Output of a DFT surrogate for materials that may not exist (not calculations).

At the ML-r2SCAN+rVV10 with HSE06 band edges level, Pb(001) on Hf-ended SrHfO3(010) (orthorhombic perovskite structure) shows an electron barrier of 2.48 eV.
At the ML-r2SCAN+rVV10 with HSE06 band edges level, Na(110) in contact with ZnO(11−20) (wurtzite structure) shows an electron barrier of -0.41 eV.
At the ML-r2SCAN+rVV10 with HSE06 band edges level, CuPd(110) on Li2O(110) (antifluorite structure) shows an electron barrier of 3.97 eV.
According to ML-r2SCAN+rVV10 with HSE06 band edges, Ca(111) in contact with SnO2-terminated BaSnO3(001) (cubic perovskite structure) has an electron barrier of -0.74 eV.
According to ML-r2SCAN+rVV10 with HSE06 band edges, Zn(0001) in contact with TiO2(101) (anatase structure) has an electron barrier of 0.17 eV.
At the ML-r2SCAN+rVV10 with HSE06 band edges level, Cd(0001) on SiO2(111) (α-cristobalite structure) shows an electron barrier of 4.55 eV.
According to ML-r2SCAN+rVV10 with HSE06 band edges, Pd(111) on Ta2O5(111) (B-type pentoxide structure) has an electron barrier of 1.67 eV.
At the ML-r2SCAN+rVV10 with HSE06 band edges level, W(110) on YVO4(110) (zircon structure) shows an electron barrier of 0.38 eV.
According to ML-r2SCAN+rVV10 with HSE06 band edges, Co(0001) in contact with SrF2(110) (fluorite structure) has an electron barrier of 3.85 eV.
According to ML-r2SCAN+rVV10 with HSE06 band edges, CoAl(110) on B2O3(01−11) (trigonal boria structure) has an electron barrier of 3.41 eV.
According to ML-r2SCAN+rVV10 with HSE06 band edges, RuAl(110) in contact with Si3N4(10−10) (α-silicon nitride structure) has an electron barrier of 3.95 eV.
According to ML-r2SCAN+rVV10 with HSE06 band edges, Re(0001) in contact with HfO2(101) (tetragonal zirconia structure) has an electron barrier of 2.38 eV.
At the ML-r2SCAN+rVV10 with HSE06 band edges level, Cu3Au(111) in contact with In2O3(110) (bixbyite structure) shows an electron barrier of 0.09 eV.
At the ML-r2SCAN+rVV10 with HSE06 band edges level, Hf(0001) in contact with NaTaO3(010) (orthorhombic perovskite structure) shows an electron barrier of 0.02 eV.
At the ML-r2SCAN+rVV10 with HSE06 band edges level, Tl(0001) on Ta2O5(110) (B-type pentoxide structure) shows an electron barrier of 1.62 eV.
According to ML-r2SCAN+rVV10 with HSE06 band edges, Be(0001) on MgSiN2(010) (β-NaFeO2 structure) has an electron barrier of 2.81 eV.
According to ML-r2SCAN+rVV10 with HSE06 band edges, Fe(110) in contact with MgAl2O4(001) (spinel structure) has an electron barrier of 3.01 eV.
At the ML-r2SCAN+rVV10 with HSE06 band edges level, Rh(001) on PbO(001) (litharge structure) shows an electron barrier of 0.85 eV.
According to ML-r2SCAN+rVV10 with HSE06 band edges, Ru(0001) in contact with C(110) (diamond structure) has an electron barrier of 4.21 eV.
At the ML-r2SCAN+rVV10 with HSE06 band edges level, Tl(0001) in contact with Ca-terminated CaSnO3(010) (orthorhombic perovskite structure) shows an electron barrier of 0.74 eV.
According to ML-r2SCAN+rVV10 with HSE06 band edges, Os(0001) in contact with LiAlO2(100) (γ-LiAlO2 structure) has an electron barrier of 2.68 eV.
At the ML-r2SCAN+rVV10 with HSE06 band edges level, K(110) on KBr(001) (rock salt structure) shows an electron barrier of 0.58 eV.
According to ML-r2SCAN+rVV10 with HSE06 band edges, Bi(0001) on NaTaO3(120) (orthorhombic perovskite structure) has an electron barrier of 0.19 eV.
At the ML-r2SCAN+rVV10 with HSE06 band edges level, CuZn(110) in contact with Al-terminated LiAlO2(101) (γ-LiAlO2 structure) shows an electron barrier of 3.12 eV.
At the ML-r2SCAN+rVV10 with HSE06 band edges level, Pb(001) in contact with SiO2(100) (rutile structure) shows an electron barrier of 1.72 eV.
According to ML-r2SCAN+rVV10 with HSE06 band edges, Rh(001) in contact with Al2O3(0001) (corundum structure) has an electron barrier of 5.43 eV.
According to ML-r2SCAN+rVV10 with HSE06 band edges, Pt(001) on NaTaO3(001) (orthorhombic perovskite structure) has an electron barrier of 0.96 eV.
At the ML-r2SCAN+rVV10 with HSE06 band edges level, Cu3Au(111) in contact with LiGaO2(100) (β-NaFeO2 structure) shows an electron barrier of 2.05 eV.
According to ML-r2SCAN+rVV10 with HSE06 band edges, Pt(001) on CaTiO3(001) (orthorhombic perovskite structure) has an electron barrier of 0.82 eV.
At the ML-r2SCAN+rVV10 with HSE06 band edges level, Au(111) on Sr2TiO4(001) (K2NiF4 structure) shows an electron barrier of 2.09 eV.
At the ML-r2SCAN+rVV10 with HSE06 band edges level, In(101) in contact with BaF2(111) (fluorite structure) shows an electron barrier of 3.01 eV.
At the ML-r2SCAN+rVV10 with HSE06 band edges level, Co(0001) on LiYF4(101) (scheelite structure) shows an electron barrier of 4.26 eV.